Estimated by a model fitted to DFT

Task: estimate the ML-estimated r²SCAN+rVV10 result for I4/mmm TiH2(101) grown on Fm-3m Pd(100).
Answer: work of separation 3.8 J m-2